Rough figures, taken from calculations and perturbed at random

When the C_O-F_O pair in polar orthorhombic HfO2 (space group Pca21) is calculated with approximate HSE06, the ε(+1/-1) above the valence band maximum is 2.08 eV.

We ran approximate HSE06 on the nearest-neighbour configuration of one Be atom in place of a host Ga atom and S substituting for O in β-Ga2O3 and found that its transition level above valence band (+1/-1) is 2.44 eV.

When interstitial F next to interstitial F in α-GaN is calculated with approximate HSE06 (remark: the host may rearrange around F_i–F_i(+2); a lower state of F_i–F_i(+2) may be missing; the host may rearrange around F_i–F_i(+1)), the (+2/+1) level measured from the valence band maximum is 1.78 eV.

We ran approximate HSE06 on the first-neighbour pair formed by Ca on the Al sublattice and a single O vacancy in α-Al2O3 (space group R-3c) and found that its transition level above valence band (+2/+1) is 0.52 eV.

We ran approximate HSE06 on carbon replacing a silicon atom next to an extra, interstitial nitrogen atom in silicon and found that its energy of the 0/-1 transition above the valence band top is 0.99 eV.

When Si at a site normally held by Hf adjacent to a vacancy left by a missing Hf atom in hafnon (HfSiO4) is calculated with approximate HSE06 (remark: the host may rearrange around Si_Hf–v_Hf(+2); the host may rearrange around Si_Hf–v_Hf(+1)), the (+2/+1) level measured from the valence band maximum is 0.89 eV.

When a B_Mg substitution next to gallium on the magnesium site in MgO (space group Fm-3m) is calculated with approximate HSE06 (remark: B_Mg–Ga_Mg(-2) has rearranged away from the named sites), the transition level above valence band (0/-2) is 5.43 eV.